Estimated by a model fitted to DFT

Crystal; Case; Method; Result
SiC; -1 state of P atom at an interstitial site, 3C; surrogate r2SCAN; energy barrier for diffusion (excluding formation) 1.61 eV
polar orthorhombic HfO2; Be(Hf) diffusing via V(Hf) carrying total charge -6; ML-predicted r2SCAN; diffusion barrier 1.92 eV